ML estimates for real and hypothetical materials (not first-principles results)

tetragonal BaLaAlTiO6 (space group P4mm, tetragonal) by ML-r2SCAN and HSE06 → high-frequency relative permittivity 4.6
glassy Al17Ga11As10S62 (at.%) by ML-r2SCAN+D3 (remark: a learned potential made the glass) → form. energy -0.7 eV per atom